# Machine-learning estimates for possibly hypothetical materials (not simulated directly)

crystal, method, remark, electron Schottky barrier [eV]
1L HfSe2/Tl(10-10), ML-r2SCAN+rVV10 with HSE06 band edges, this method failed a lab check, 0.2
monolayer GeS on NiSi2(110), ML-r2SCAN+rVV10 with HSE06 band edges, this method failed a lab check, 1.2